Approximate values from a learned model for real and hypothetical materials

[ML-r2SCAN+rVV10 with HSE06 band edges] film of Fm-3m ZrN(100) on Pnma SrZrO3(001) (remark: this method failed a lab check): barrier height ΦBn = 0.62 eV
[ML-r2SCAN meta-GGA] Np4GaSiRu6 (space group P3m1): modulus of elasticity in shear = 45.2 GPa
[ML-r2SCAN+rVV10] Ca51Ge26Si12Ti11 metallic glass (remark: a learned potential made the glass): modulus of elasticity = 43.3 GPa
[ML-HSE06 + spin-orbit coupling] InAsP (P content 68.75%)/Al0.5625Ga0.4375As0.75P0.25 heterostructure on a (001) In0.25Ga0.75As substrate (remark: this method failed a lab check): CBO (second layer relative to the first layer) = 0.50 eV
[ML-r2SCAN meta-GGA] CaYbYMgGe2(101) slab (space group Pnma): work function Φ = 2.89 eV
[ML-r2SCAN meta-GGA] Ba2ErBiO6(001) slab (space group P21/c): energy of hydrogen adsorption with the regularized-restored SCAN (r²SCAN) functional = -1.41 eV
[ML-r2SCAN+rVV10] Na(110)/HfSi2(111) (C49 type) interface (remark: this method failed a lab check): ideal work of separation = 1.13 J m-2
[ML-r2SCAN meta-GGA] Ca93B7 metallic glass (remark: a learned potential made the glass; the modulus is about 15% above a fully relaxed glass's): modulus of elasticity = 17.6 GPa
[ML-HSE06 hybrid DFT] Lu2Si6Ni2GeN10 (space group P21/c): estimated Eg = 1.71 eV
[ML-r2SCAN+rVV10 with HSE06 band edges] Pnma YAlO3(001) on P2/c GdNbO4(001) (remark: 4f levels left out): VBO (film relative to the substrate) = 0.19 eV
[ML-HSE06 hybrid DFT] MgGa2O4 (space group P4122), As on O's site (remark: further charges may be stable): (0/−) charge transition level above the VBM = 3.37 eV
[ML-r2SCAN meta-GGA] Hf2SiAsTe2(102) slab (space group P-4m2): work function Φ = 4.51 eV
[ML-r2SCAN+rVV10] BiMnSbSeS3 (space group P-1): κL (avg., isotopically pure, 300 K, r2SCAN-BTE) = 1.20 W/m·K
[ML-HSE06 + spin-orbit coupling] ZnO0.875Se0.125/In0.125Al0.75Ga0.125As0.875P0.125 heterostructure on a (001) InP substrate (remark: this method failed a lab check): CBO (second layer relative to the first layer) = 0.58 eV
[ML-r2SCAN meta-GGA] La2CuInS5 (space group Pnma): average electron effective mass = 0.72 m_0
[ML-HSE06 hybrid DFT] CeThN3H (space group P3m1), Pr_H center (remark: further charges may be stable; 4f levels left out): (+/0) charge transition level above the VBM = 1.80 eV
[ML-r2SCAN+rVV10 with HSE06 band edges] F-43m AlP(110) on Fm-3m Cs2TeCl6(110): VBO (film relative to the substrate) = 1.57 eV
[ML-HSE06 on a learned potential's paths] PbY2O5 (space group Pnma), Vac_Y migration, ion charge: 2, path: the easiest: activation barrier for hopping = 2.33 eV
[ML-r2SCAN meta-GGA] MnFeC (space group Fmmm), (031) surface: surface energy γ = 1.84 J m-2
[ML-r2SCAN+rVV10] MgHgS2 (space group I-42d): estimated Eg = 1.72 eV
[ML-r2SCAN meta-GGA] amorphous ZrO2–BiNi interface, with 7 interfacial O atoms per nm² (remark: a learned potential made the glass; this method failed a lab check): effective work function = 5.03 eV
[ML-r2SCAN meta-GGA] La6In11NbO28 (space group C2), at 300 K: κL (isotopically pure) = 3.3 W/m·K
[ML-r2SCAN+rVV10] V3SiS6(11-22) slab (space group P63/mcm), from the bulk band edges: ionization energy = 5.23 eV
[ML-r2SCAN meta-GGA] Zr5CdP3 (space group P63/mcm), (11-20) surface: work function Φ = 3.63 eV